- monoclinic LiLu2BiO6 (space group No. 8): ML-DFT-r2SCAN (remark: without LO-TO splitting) ω_max(Γ) 631 cm-1
- a-Te-S-Ge (33 at.% S and 22 at.% Ge, balance Te): ML-r2SCAN+rVV10 (remark: a learned potential made the glass) formation energy per atom (E_form) -0.1 eV atom⁻¹